# Properties predicted by machine learning for real and hypothetical materials (not calculations)

Task: estimate the ML-r2SCAN+U result for TaAsO4 (space group C2/m) (evaluated at temperature T = 300 K).
Answer: phonon thermal conductivity of the isotopically pure crystal 4.5 W m⁻¹ K⁻¹

Task: estimate the ML-r2SCAN+rVV10 result for BaGeSe3 (space group Cmce) (evaluated at temperature T = 300 K).
Answer: phonon thermal conductivity of the isotopically pure crystal 0.65 W m⁻¹ K⁻¹

Task: estimate the ML-r²SCAN result for Gd20Al9In3O48 (space group I212121) (at 300 K).
Answer: phonon thermal conductivity of the isotopically pure crystal 6.4 W m⁻¹ K⁻¹

Q: What does ML-r²SCAN give for CsTlBaZn2Si2Te8 (space group P222) (temperature: 300)?
A: The Tr(κ_L)/3 of the isotopically pure material at room temperature (BTE, r2SCAN functional) is 0.316 W m⁻¹ K⁻¹.

Task: estimate the ML-r²SCAN result for TlAcO3 (space group P21/m) (at 300 K).
Answer: phonon thermal conductivity of the isotopically pure crystal 5.8 W m⁻¹ K⁻¹

Q: What does ML-r2SCAN+rVV10 give for Ac2TeS2 (space group P-3m1) (evaluated at temperature T = 300 K)?
A: The phonon thermal conductivity of the isotopically pure crystal is 4.1 W m⁻¹ K⁻¹.

Task: estimate the ML-r2SCAN+rVV10 result for Ag24VSb7S32 (space group Cm) (evaluated at temperature T = 300 K).
Answer: phonon thermal conductivity of the isotopically pure crystal 0.277 W m⁻¹ K⁻¹

Task: estimate the ML-r²SCAN result for Ca4Ga6O12S (space group I-43m) (evaluated at temperature T = 300 K).
Answer: phonon thermal conductivity of the isotopically pure crystal 3.5 W m⁻¹ K⁻¹